Estimates, from a fitted model

Columns: ML-estimated band-gap energy [electron-volts]; ML-estimated incompressibility [gigapascals]; ML-estimated energy of formation [eV per atom]; ML-estimated total thermal conductivity [W/(m K)]
H2Zr5.7C0.3O13 | 5.1 160 -3.28 2.8
B1 Mo2 O12 P3 | 2.8 66 -2.32 4.3
Cs1.94Li0.06SeS3 | 2.3 13 -0.88 0.50
Ge1 La1 Li1 O4 | 5.7 110 -2.83 2.8
Zn1.1Ga1.8Si0.06Ge0.04O4 | 4.6 180 -2.18 7.1
Ag1 Br6 Cs2 Ga1 | 2.6 20 -1.41 0.41
Cs3Sb1.9Bi0.1Cl9 (P321, no. 150) | 2.9 13 -1.59 0.35
Cu2Ga0.04Ge0.96Se3 | 1.1 49 -0.30 1.6